Within ML-r2SCAN, CaZn7O8 (space group P3m1) (at 300 K) is found to have a κL (isotopically pure) of 13.8 W/(m·K).
SrW2O6 (space group C2/m) (at 300 K) was studied in ML-r2SCAN+U, where its κL (isotopically pure) equals 5.2 W/(m·K).